Estimates, from a fitted model

ML-estimated volume modulus [GPa]
B₂Hg₃Na₂S₇ | 25.8
NdAs₁₂Ru₄ | 133
Ca₃Ge₈ | 58
tetragonal Sm₂SrRh₂O₇ (I4/mmm) | 159
La₄SrS₂O₁₃ | 106
Zr₅As₂ | 121
Y2MgNb4O14 | 158
LaNi₀.₀₇₅₂N₀.₈₆₄₈ | 104
CoBr₂F | 19.0
BaMn₂Al₉ | 73
orthorhombic Ga₃Ge (Imma) | 60
TbCo₆Ge₆ | 162
orthorhombic CaFePF (Cmme) | 85
CoAgP | 134
VSFe5 | 150
AgBiCl4 | 30.4
Se₃As₂Te₃F₁₂ | 18.0
Ga0.4Fe2.6O4 | 189
Mn₃C₂ | 203
ZnMn2(PO4)2 | 84
AuO | 82
Al₆P | 81
Cs₂NiO₂ | 23.1
CsCuAsO₄ | 35.0